Estimates from a network trained on simulations for possibly hypothetical materials

## tetragonal Sc2TaMn5B2 [No. 127]
ML-r2SCAN results
phonon-limited resistivity at 300 K: 55 μΩ cm

## rhombohedral PbScS3 [No. 148]
ML-HSE06 results
predicted band gap: 0.8 eV

## tetragonal ScRuVO6 [No. 102]
ML-r2SCAN+U results
hole mass: 3 m_e

## trigonal RbMgRhCl6 [No. 149]
ML-r2SCAN+rVV10 results
mean electron effective mass: 10 m_e